rhombohedral Ag$_3$VTeS$_3$ (space group No. 160) was studied in ML-r²SCAN, where its effective mass of the hole polaron equals 0.69 m_e.
Within ML-r²SCAN, orthorhombic Ho$_2$ZrS$_5$ (space group No. 62) is found to have an effective mass of the hole polaron of 0.64 m_e.
Within ML-r²SCAN, rhombohedral Bi$_2$TeF$_4$ (space group No. 166) is found to have an effective mass of the hole polaron of 1.68 m_e.
Within ML-r²SCAN, orthorhombic Sr$_2$ScInS$_5$ (space group No. 36) is found to have an effective mass of the hole polaron of 1.78 m_e.
Cs3Sc3PaSe8 (space group R-3m) was studied in ML-r²SCAN, where its effective mass of the hole polaron equals 8.1 m_e.
Within ML-r2SCAN+rVV10 and r2SCAN, orthorhombic W$_2$MoS$_6$ (space group No. 63) is found to have an effective mass of the hole polaron of 0.69 m_e.
Within ML-r²SCAN, trigonal Sr$_3$CaTa$_2$O$_9$ (space group No. 164) is found to have an effective mass of the hole polaron of 6.6 m_e.
cubic Cs$_5$Hf$_6$AgAs$_8$P$_2$ (space group No. 220) was studied in ML-r2SCAN+rVV10 and r2SCAN, where its effective mass of the hole polaron equals 0.95 m_e.
Within ML-r²SCAN, monoclinic ZrWO$_4$ (space group No. 13) is found to have an effective mass of the hole polaron of 3.9 m_e.
Within ML-r²SCAN, orthorhombic Ir$_2$Se$_3$ (space group No. 60) is found to have an effective mass of the hole polaron of 0.50 m_e.
cubic Fr$_5$SrSb$_2$H$_2$F$_3$ (space group No. 221) was studied in ML-r²SCAN, where its effective mass of the hole polaron equals 1.86 m_e.
Within ML-r²SCAN, LiNa3O2 (space group Ibam) is found to have an effective mass of the hole polaron of 12.4 m_e.
monoclinic Y$_2$Li$_2$SeO$_3$ (space group No. 8) was studied in ML-r²SCAN, where its effective mass of the hole polaron equals 2.59 m_e.
orthorhombic Sr$_2$SiS$_4$ (space group No. 62) was studied in ML-r2SCAN+rVV10 and r2SCAN, where its effective mass of the hole polaron equals 3.38 m_e.
Within ML-r2SCAN+rVV10 and r2SCAN, tetragonal Li$_6$TeS$_2$ (space group No. 139) is found to have an effective mass of the hole polaron of 1.75 m_e.
Ag5AuBr2F2 (space group Cm) was studied in ML-r²SCAN, where its effective mass of the hole polaron equals 2.32 m_e.
Ac2Te3 (space group Pnma) was studied in ML-r2SCAN+rVV10 and r2SCAN, where its effective mass of the hole polaron equals 0.63 m_e.
Within ML-r²SCAN, orthorhombic TmAgS$_2$ (space group No. 62) is found to have an effective mass of the hole polaron of 1.03 m_e.
monoclinic LaDy$_3$S$_6$ (space group No. 11) was studied in ML-r2SCAN+rVV10 and r2SCAN, where its effective mass of the hole polaron equals 1.06 m_e.
rhombohedral Al(N$_3$)$_3$ (space group No. 148) was studied in ML-r²SCAN, where its effective mass of the hole polaron equals 9.1 m_e.
rhombohedral Ge$_2$OS (space group No. 160) was studied in ML-r2SCAN+rVV10 and r2SCAN, where its effective mass of the hole polaron equals 0.96 m_e.
Within ML-r²SCAN, distorted perovskite CaHfS$_3$ is found to have an effective mass of the hole polaron of 0.77 m_e.
Within ML-r²SCAN, tetragonal Mg$_5$Nb$_4$CdPtO$_{18}$ (space group No. 117) is found to have an effective mass of the hole polaron of 7.5 m_e.
Within ML-r²SCAN, BeSe (space group P63mc) is found to have an effective mass of the hole polaron of 0.81 m_e.
YMn6Ag3Se6S3 (space group Cm) was studied in ML-r2SCAN+rVV10 and r2SCAN, where its effective mass of the hole polaron equals 1.46 m_e.
monoclinic PbBa$_2$O$_4$ (space group No. 14) was studied in ML-r²SCAN, where its effective mass of the hole polaron equals 10.1 m_e.
AlCuS2O (space group R3) was studied in ML-r²SCAN, where its effective mass of the hole polaron equals 1.73 m_e.
Within ML-r²SCAN, tetragonal CaHgZn$_2$S$_4$ (space group No. 121) is found to have an effective mass of the hole polaron of 1.50 m_e.
orthorhombic Zr$_2$O$_3$Te (space group No. 29) was studied in ML-r²SCAN, where its effective mass of the hole polaron equals 0.87 m_e.
Within ML-r²SCAN, TiSi2GeO8 (space group Pmn21) is found to have an effective mass of the hole polaron of 5.1 m_e.
orthorhombic CsSm$_2$CuS$_4$ (space group No. 63) was studied in ML-r²SCAN, where its effective mass of the hole polaron equals 1.53 m_e.
Within ML-r²SCAN, trigonal MgZn$_2$As$_2$ (space group No. 164) is found to have an effective mass of the hole polaron of 0.51 m_e.